Estimates for ideal, clean interfaces

formula & theory & remark & interfacial work of separation [J/m^2] \\
\hline
P-6m2 MoP(0001) on Fddd Sc2Te3(001) & ML-predicted r2SCAN+rVV10 & this method failed a lab check: work of separation & 1.9 \\
Fm-3m Co2MnSi(110) on R-3m RbLaS2(10-11) & ML-predicted r2SCAN+rVV10 & this method failed a lab check: work of separation & 0.9 \\
ZnSiAs$_2$(100)/InVO$_4$(011) interface & ML-predicted r2SCAN+rVV10 & - & 1.3 \\
Sb$_2$Te(0001)/Cr(110) interface & ML-predicted r2SCAN+rVV10 & - & 1.9 \\
Zr(0001) in contact with B-terminated ScB$_2$(0001) & ML-predicted r2SCAN+rVV10 & this method has passed no lab check, and failed one on pairs that react & 7.9 \\
Rh(111) in contact with TaB(101) & ML-predicted r2SCAN+rVV10 & this method has passed no lab check, and failed one on pairs that react & 4.7 \\
YPd$_3$(100)/Ti$_5$Te$_4$(110) interface & ML-predicted r2SCAN+rVV10 & - & 2 \\
Mo$_5$Si$_3$(110)/Pt$_3$Ge$_2$(100) interface & ML-predicted r2SCAN+rVV10 & - & 4 \\
TaN(10$\bar{1}$0) (P$\bar{6}$m2)/CaTi$_2$O$_4$(001) interface & ML-predicted r2SCAN+rVV10 & - & 2.1 \\
Fm-3m NbN(100) on P63/mmc Ho(0001) & ML-predicted r2SCAN+rVV10 & - & 2.9 \\
Ta$_5$Ge$_3$(110)/rhombohedral GeTe(11$\bar{2}$0) interface & ML-predicted r2SCAN+rVV10 & this method failed a lab check: work of separation & 2.3 \\
YMg(110)/ZrN(100) interface & ML-predicted r2SCAN+rVV10 & - & 2.2 \\
Fm-3m HfB12(100) on P63/mmc Ru(10-10) & ML-predicted r2SCAN+rVV10 & - & 5 \\
Pnma Ir2Si(001) on Fm-3m Ag(111) & ML-predicted r2SCAN+rVV10 & - & 2.5 \\
Bi$_2$Te$_2$Se(0001)/cubic C(110) interface & ML-predicted r2SCAN+rVV10 & - & 0.9 \\
PdCoO$_2$(01$\bar{1}$5)/K(100) interface & ML-predicted r2SCAN+rVV10 & - & 1.7 \\